Surrogate-model predictions

formula; theory; remark; work of separation [J m-2]
Pmmn Cu3Sn(001) grown on Pm-3m BaZrO3(100); ML-predicted r2SCAN+rVV10; this method failed a lab check: work of separation; 0.94
P63/mmc Nb2AlC(0001) grown on P-62m TaN(11-20); ML-predicted r2SCAN+rVV10; -; 4.58
Pnma Nb2C(100) grown on P4/nmm ZrSiS(001); ML-predicted r2SCAN+rVV10; -; 2.19
film of Al(001) on valentinite-type Sb2O3(100); ML-predicted r2SCAN+rVV10; this method failed a lab check: a work of adhesion's change between two substrates; 0.27
P-3m1 Pd3P2S8(0001) on P63mc InN(0001)A; ML-predicted r2SCAN+rVV10; -; 0.62
Cmc21 ZrGeTe4(010) grown on Fm-3m Mg2Ge(111); ML-predicted r2SCAN+rVV10; -; 0.38
P-6m2 MoC(10-10) on R-3m NaTmS2(10-14); ML-predicted r2SCAN+rVV10; this method failed a lab check: work of separation; 1.28
Pm-3m FeNi3(100) on I4/mcm Ta5Ge3(110); ML-predicted r2SCAN+rVV10; -; 5.03